compound; symmetry; theory; remark; result
CaCdSbI; Pm; ML-r2SCAN+rVV10; -; isotopically pure average lattice thermal conductivity at 300 K (r2SCAN, BTE) 0.7 W/(m·K)
amorphous Al47Hf33Mg20 oxide; -; ML-r2SCAN+rVV10; a learned potential made the glass; formation energy relative to the pure elements -3.4 eV/atom
NbN contact to ZnTe(001); -; ML-r²SCAN; -; interface energy 0.3 J/m2
RuNb3(PO4)6; R3; ML-r²SCAN; -; E_f -2.5 eV/atom